ML estimates (not simulated directly).

Ca3 Ir1 La1 (C2/m), (010) surface plane
functional: ML-DFT (r2SCAN)
workfunction: 2.71 eV

ScAl3(BO3)4 (R32)
functional: ML-DFT (r2SCAN)
static dielectric constant κ: 10.1